{"formula": "HfGa3/β-Ga2O3 (001) metal-semiconductor junction", "xc": "ML-r²SCAN with HSE06 band edges", "remark": "this method failed a lab check", "electron injection barrier [eV]": 0.1}
{"formula": "Y3Au2 on F-terminated diamond(001)", "xc": "ML-r²SCAN with HSE06 band edges", "remark": "this method failed a lab check", "electron injection barrier [eV]": 0.4}
{"formula": "Sc5Si3 on AlGaN2(10-10)", "xc": "ML-r²SCAN with HSE06 band edges", "remark": "this method failed a lab check", "electron injection barrier [eV]": 1.5}
{"formula": "TaPd2 on Si(111), with segregated Se", "xc": "ML-r²SCAN with HSE06 band edges", "remark": "this method failed a lab check", "electron injection barrier [eV]": 0.5}
{"formula": "AgZn/Ge (111) metal-semiconductor junction", "xc": "ML-r²SCAN with HSE06 band edges", "remark": "this method failed a lab check", "electron injection barrier [eV]": 0.7}
{"formula": "CoAl/AlN (0001) metal-semiconductor junction", "xc": "ML-r²SCAN with HSE06 band edges", "remark": "this method failed a lab check", "electron injection barrier [eV]": 2.6}
{"formula": "PtSn4/AlN (000-1) metal-semiconductor junction", "xc": "ML-r²SCAN with HSE06 band edges", "remark": "this method failed a lab check", "electron injection barrier [eV]": 2.9}
{"formula": "Zr2Pd/AlGaN2 (10-10) metal-semiconductor junction", "xc": "ML-r²SCAN with HSE06 band edges", "remark": "this method failed a lab check", "electron injection barrier [eV]": 1.5}